Calculated results with some random noise added

polar orthorhombic HfO2, Al on Hf's site next to F on O's site / approximate HSE06 / binding energy of the complex formed via Al_Hf(-1) + F_O(-1) → Al_Hf–F_O(-2): 0.18 eV